Rh2P on 3C-SiC(001)
functional: ML-r²SCAN with HSE06 band edges
remark: this method failed a lab check
electron barrier: 0.62 eV

Sr0.5Ca0.5TiO3/SrZr0.5Hf0.5O3 on PrScO3(001)
functional: an ML model of a dielectric-dependent hybrid with spin–orbit coupling
remark: this method failed a lab check
hole barrier from the first layer into the second: 0.84 eV

amorphous Hf48B36Ta16 oxide
functional: ML-r²SCAN with HSE06's shift
remark: a learned potential made the glass; this method failed a lab check
estimated Tauc gap: 5.14 eV

Cd (10-10)/single-layer ZrNCl junction
functional: ML-r²SCAN+rVV10 with HSE06 band edges
remark: this method failed a lab check
electron barrier: 0.16 eV

interface between Au (111) and CaWO4 (112) (scheelite type)
functional: ML-r²SCAN+rVV10 with HSE06 band edges
electron barrier: 2.11 eV

KAl3ON3H [C2/m]
functional: ML-DFT (r2SCAN)
formation energy: -1.59 eV/atom

MgAl6O10 [Cm], neutral V(Mg) center, Mg-rich chemical potentials
functional: ML-DFT (r2SCAN)
formation energy: 8.91 eV

Bi2S9 [P-1]
functional: ML-r²SCAN+rVV10
hole mass: 1.93 m_e